According to ML-r²SCAN+rVV10, NH4AgMoS4 [I-4, no. 82] has an electron effective mass along the c axis of 1.75 m0. According to ML-r²SCAN+rVV10, ordered PuCdBr4.5Cl1.5 [P-31m, no. 162] has an electron effective mass along the c axis of 21.9 m0. According to ML-r²SCAN+U, BiY2VO6 [R3, no. 146] has an electron effective mass along the c axis of 6.5 m0. At the ML-r²SCAN+rVV10 level, Cs6K3Lu3Bi2Sb4 [P21, no. 4] shows an electron effective mass along the c axis of 0.61 m0. According to ML-r2SCAN, Mg3O5 [P1, no. 1] has an electron effective mass along the c axis of 3.1 m0. According to ML-r²SCAN+U, SbMoO4 [Pnc2, no. 30] has an electron effective mass along the c axis of 2.59 m0. According to ML-r2SCAN, NaBe4NbO7 [P63mc, no. 186] has an electron effective mass along the c axis of 2.32 m0. At the ML-r2SCAN level, ordered NaIn0.5Al0.5Sn2 [Cc, no. 9] shows an electron effective mass along the c axis of 0.35 m0. At the ML-r2SCAN level, Be2Ge3O8 [C2/m, no. 12] shows an electron effective mass along the c axis of 0.41 m0. According to ML-r²SCAN+U, Li2HgGeO4 [I-42m, no. 121] has an electron effective mass along the c axis of 0.37 m0. At the ML-r²SCAN+rVV10 level, Ca3GeBr8 [R-3m] shows an electron effective mass along the c axis of 2.45 m0. At the ML-r²SCAN+rVV10 level, KAg2PSe4 [I-42m, no. 121] shows an electron effective mass along the c axis of 0.29 m0. At the ML-r²SCAN+rVV10 level, K3Re4Ag3Br20O2 [P212121, no. 19] shows an electron effective mass along the c axis of 11.7 m0. At the ML-r2SCAN level, Na4U3VP8 [R-3m] shows an electron effective mass along the c axis of 8.8 m0. At the ML-r2SCAN level, Li4LuMoCl2O4 [I4/mmm, no. 139] shows an electron effective mass along the c axis of 3.0 m0. At the ML-r2SCAN level, AgRhF4 [Cmmm] shows an electron effective mass along the c axis of 1.62 m0. According to ML-r²SCAN+rVV10, KRb2P6Br14F7 [P-4m2] has an electron effective mass along the c axis of 2.49 m0. According to ML-r²SCAN+rVV10, BiCu2ScSe4 [I-42m] has an electron effective mass along the c axis of 1.25 m0. According to ML-r2SCAN, RhSi2O(VO4)3 [I-4, no. 82] has an electron effective mass along the c axis of 4.1 m0. At the ML-r²SCAN+rVV10 level, TlHgSbTe3 [Cmc21, no. 36] shows an electron effective mass along the c axis of 0.200 m0. According to ML-r2SCAN, Ga2TaO5 [I4/m, no. 87] has an electron effective mass along the c axis of 0.72 m0. According to ML-r2SCAN, AgS2O6F2 [P21/c] has an electron effective mass along the c axis of 5.9 m0. At the ML-r²SCAN+rVV10 level, RbAlS2 [P-62m] shows an electron effective mass along the c axis of 0.264 m0. At the ML-r²SCAN+rVV10 level, Y3BiS6 [Cmc21, no. 36] shows an electron effective mass along the c axis of 1.16 m0.